Estimates for ideal, clean interfaces

hexagonal Co (10-10)/BaCO3 (001) by ML-predicted r2SCAN+rVV10 (remark: this method failed a lab check: work of separation) -> work of separation 0.5 J m-2
Fm-3m Pd(111) on I4/mcm Ni2B(110) by ML-predicted r2SCAN+rVV10 -> work of separation 3.9 J m-2
Ru2B3 (10-12)/Bi2O3 (010) by ML-predicted r2SCAN+rVV10 (remark: this method failed a lab check: work of separation) -> work of separation 1.5 J m-2
Pnnm FeAs2(010) on Cmce Ba2PdF6(100) by ML-predicted r2SCAN+rVV10 -> work of separation 0.7 J m-2
TiSi2 (001) [Cmcm]/NdSF (001) by ML-predicted r2SCAN+rVV10 (remark: this method failed a lab check: work of separation) -> work of separation 0.9 J m-2
interface between Sc (0001) and Nb2O5 (100) by ML-predicted r2SCAN+rVV10 (remark: this method failed a lab check: a work of adhesion's change between two substrates) -> work of separation 5.7 J m-2
Pm-3m NbRh3(100) on Fm-3m TaC(100) by ML-predicted r2SCAN+rVV10 -> work of separation 3.6 J m-2
V2C (110)/MgCu2 (100) by ML-predicted r2SCAN+rVV10 -> work of separation 3.7 J m-2
P42/mnm CoGa3(001) on Fm-3m NiO(100) by ML-predicted r2SCAN+rVV10 (remark: this method failed a lab check: work of separation) -> work of separation 1.1 J m-2
ZrB2 (0001)/WN (0001) by ML-predicted r2SCAN+rVV10 -> work of separation 6.2 J m-2
V2C (110)/ScNi2 (100) by ML-predicted r2SCAN+rVV10 -> work of separation 4.4 J m-2
LaRu2 (111)/LaNi2 (111) by ML-predicted r2SCAN+rVV10 -> work of separation 3.3 J m-2